Approximate values from a learned model.

## K₂S₂O₆(0001) slab (P321, #150)
ML-r2SCAN results
ionization energy: 5.66 eV

## SnCaSe₂(001) slab (P2₁, #4)
ML-r²SCAN+rVV10 results
ionization energy: 4.83 eV